Machine-learning estimates, not calculations

At the surrogate r2SCAN+rVV10 level, C2/m Hf2Te(100) on P63/mmc Mg(10-11) shows a work of separation per unit area of 1.5 J m⁻².
According to surrogate r2SCAN+rVV10, a P-AuBr (001)/orthorhombic ZnCl2 (100) junction has a work of separation per unit area of 0.2 J m⁻².
At the surrogate r2SCAN+rVV10 level, an α-NdB3O6 (10-1)/orthorhombic perovskite BaTiO3 (100) junction shows a work of separation per unit area of 1.2 J m⁻².
At the surrogate r2SCAN+rVV10 level, a rock-salt NbN (100)/B1 CdO (100) junction (remark: this method failed a lab check: work of separation) shows a work of separation per unit area of 1.5 J m⁻².
According to surrogate r2SCAN+rVV10, a cubic ErSb (100)/face-centered cubic Pb (111) junction has a work of separation per unit area of 0.8 J m⁻².
At the surrogate r2SCAN+rVV10 level, Mg (0001) deposited on InTaO4 (−111) (remark: this method failed a lab check: a work of adhesion's change between two substrates) shows an interface separation energy of 1.7 J m⁻².
At the surrogate r2SCAN+rVV10 level, P4/mmm CuAu(101) on F-43m CdS(110) (remark: this method failed a lab check: work of separation) shows a work of separation per unit area of 1 J m⁻².
According to surrogate r2SCAN+rVV10, a cubic LaPd3 (100)/cubic ScS (100) junction has a work of separation per unit area of 2.1 J m⁻².
According to surrogate r2SCAN+rVV10, I4/mmm In(001) on I4/mmm VNi3(001) has a work of separation per unit area of 2.7 J m⁻².
At the surrogate r2SCAN+rVV10 level, a L12 VRh3 (100)/orthorhombic Ir2Si (010) junction shows a work of separation per unit area of 5.8 J m⁻².
According to surrogate r2SCAN+rVV10, a cubic Co2MnSi (110)/cubic spinel ZnAl2S4 (110) junction (remark: this method failed a lab check: work of separation) has a work of separation per unit area of 1.4 J m⁻².
According to surrogate r2SCAN+rVV10, an orthorhombic YGe3 (010)/trigonal Co2AlSi2 (0001) junction has a work of separation per unit area of 2.5 J m⁻².
According to surrogate r2SCAN+rVV10, a tetragonal Ti5Se4 (110)/cubic Rb2SnCl6 (100) junction (remark: this method failed a lab check: work of separation) has a work of separation per unit area of 0.4 J m⁻².
According to surrogate r2SCAN+rVV10, a rhombohedral PtTe (0001)/trigonal Ti2O (0001) junction has a work of separation per unit area of 2.6 J m⁻².
According to surrogate r2SCAN+rVV10, a face-centered cubic Al (100)/cubic Fe4N (110) junction has a work of separation per unit area of 3.8 J m⁻².
At the surrogate r2SCAN+rVV10 level, a tetragonal TiH2 (101)/rhombohedral LaAlO3 (01-12) junction (remark: this method failed a lab check: work of separation) shows a work of separation per unit area of 1.3 J m⁻².